Task: estimate the ML-HSE06+SOC result for an InGaAs (In fraction 0.25)/Al0.5Ga0.5As0.6875Sb0.3125 heterostructure, coherently strained to (001)-oriented InP (remark: this method failed a lab check).
Answer: hole barrier from the first layer into the second 0.00 eV

Task: estimate the ML-r²SCAN result for CaHg3 (space group P63/mmc).
Answer: energy of formation -0.43 eV per atom

Task: estimate the ML-r2SCAN+rVV10 result for NaBC6H3F5 (space group P21).
Answer: hole mass 5.0 m_e

Task: estimate the ML-r2SCAN+U result for monoclinic Lu3Mn4InWO15 (space group P2_1/c).
Answer: bulk modulus 174 GPa

Q: What does ML-HSE give for an O vacancy in triclinic C7H9N2NaO6 (space group P-1) (remark: further charges may be stable)?
A: The transition level above valence band (+1/0) is 0.66 eV.

Task: estimate the ML-r²SCAN result for Al and Ca on each other's sites in trigonal CaAlON (space group P3m1) (charge: 0).
Answer: energy to exchange two nearby atoms 2.85 eV

Q: What does ML-r2SCAN+rVV10 with HSE06 band edges give for monolayer GeS on CuZn(110) (remark: this method failed a lab check)?
A: The electron barrier is 1.07 eV.

Q: What does ML-r2SCAN+rVV10 give for tetragonal Al4GeAs2S12 (space group P-42c)?
A: The mean electron mass is 1.54 electron masses.

Q: What does ML-r²SCAN give for TlAu2InSe4 (space group I222)?
A: The bulk modulus is 17.9 GPa.

Q: What does ML-r²SCAN give for a (010)-oriented surface of orthorhombic KSnAsS5 (space group Pbam)?
A: The ionization potential is 5.56 eV.

Q: What does ML-r2SCAN, quasi-harmonic to first order give for cubic Be7B (space group Fm-3m)?
A: The mean linear thermal expansion at 300 K by r2SCAN is 12.9 10⁻⁶/K.

Task: estimate the ML-r2SCAN with HSE06 band edges result for As substituting for Se in orthorhombic Mg2ZnSe2S (space group Cmc2_1) (under the most favorable growth conditions for the defect) (remark: further charges may be stable).
Answer: formation energy with Fermi level in mid gap 1.15 eV

Q: What does ML-r2SCAN+rVV10 give for triclinic Cs2BaSn2GeSe4S4 (space group P-1)?
A: The bulk modulus is 18.5 GPa.

Task: estimate the ML-RPBE result for the (010) surface of Zr2GaBi (space group Cmcm).
Answer: adsorption energy of N by RPBE -0.74 eV

Task: estimate the ML-r²SCAN result for a dilute Sn solute in face-centered cubic palladium.
Answer: heat of solution from its element -2.04 eV

Task: estimate the ML-r2SCAN+rVV10 result for the WSi2(110)/ML GaSe contact.
Answer: unrelaxed work of separation 0.61 J/m²